Estimated by a model fitted to DFT

When a film of ScPd₃ (110) [Pm3̄m] on BiInO₃ (100) [Pna2₁] is calculated with ML-r²SCAN+rVV10 (remark: this method failed a lab check: work of separation), the ideal work of separation (W_sep) is 2.28 J/m2.

When a film of CaWO₄ (001) [I4₁/a] on MgTiO₃ (011̄2) [R3̄] is calculated with ML-r²SCAN+rVV10, the ideal work of separation (W_sep) is 1.65 J/m2.

We ran ML-r²SCAN+rVV10 on P21/c Ca3WO6(10-1) on Pm-3m Mg3NF3(100) and found that its ideal work of separation (W_sep) is 1.04 J/m2.

We ran ML-r²SCAN+rVV10 on a film of Ti₈C₅ (011̄5) [R3̄m] on Y₄C₅ (100) [Pbam] and found that its ideal work of separation (W_sep) is 1.62 J/m2.